Estimates, from a fitted model

ML-estimated forbidden gap [eV]:
Bi1.05Sb0.95Se3 | 0.82
Cs$_{2}$Sr$_{3}$P$_{4}$O$_{14}$ | 6.60
Tb2HfS5 | 1.48
Rb$_{3}$RhO$_{3}$ | 1.26
Cs3Nb2AsO11 | 3.75
InCu0.95Tl0.05S2 | 1.46
GaAs$_{0.81}$Bi$_{0.19}$ | 0.52
Bi2Te2.94Se0.06 | 0.18
Ba$_{4}$Sb$_{3}$S$_{8}$I | 2.06
Ag5AsO4 | 1.75
SmTaSe2O8 (P21/m) | 4.18
Sr$_{3}$Be$_{2}$Ga$_{3}$Ge$_{3}$H$_{7}$ | 1.32
Al2ZnGa6SiP10 | 2.17
Cs$_{2}$BaGe$_{3}$Se$_{8}$ | 2.28
Zr0.1Pb0.9Se | 0.31
Pd$_{0.25}$Mg$_{0.75}$Te$_{3}$ | 0.63
Cl$_{3}$NW | 2.54
Ni3PdO2(LaO3)2 | 1.48
Cs$_{2}$AlAgCl$_{6}$ | 5.04
LiTiAs$_{0.96}$P$_{0.04}$O$_{5}$ | 3.51
K$_{2}$Pd$_{0.98}$Pt$_{0.02}$I$_{6}$ | 1.11
RuSe1.1Te0.9 | 0.61
KDyZnSe$_{3}$ | 2.51
Cu$_{0.2}$Li$_{0.8}$FeO$_{2}$ | 1.85
CrBiS2O | 0.77
Al0.255B0.765In1.96Ga1.02P4 | 1.84
C0.49Si0.51O2 | 8.33
Ag$_{0.8}$Rb$_{1.2}$NiGeSe$_{4}$ | 1.15
As$_{3}$NbS$_{3.9}$Ni$_{0.1}$ | 1.37
Cu$_{0.95}$Ni$_{0.05}$CoO$_{2}$ | 1.71
CrYSe$_{3}$ (Cmcm, orthorhombic) | 0.65
CdH2 | 3.41